Surrogate-model predictions

compound; space group; system; method; binding energy (attraction positive) for Br_O(-1) + W_Hf(-1) + e⁻ → Br_O–W_Hf(-3) [eV]
monoclinic HfO2; P21/c; W on the Hf sublattice adjacent to Br substituting for O; ML-estimated HSE06; 1.59